Approximate values from a learned model (not simulated directly).

Compound	Space group	Method	Average electron effective mass [m0]
tetragonal Al2B2Se3S3	P-4m2	ML-HSE06 with spin-orbit coupling where it matters, over all directions	0.4